## Sn/Si0.96875Sn0.03125 on GaAs(110)
ML-HSE06+SOC results
remark: this method failed a lab check
CBM of Si0.96875Sn0.03125 relative to Sn: -0.09 eV

## Al5 Ca2 Ni4 Sn3 Zn8 in No. 6
ML-r2SCAN results
Drude plasma frequency: 4.04 eV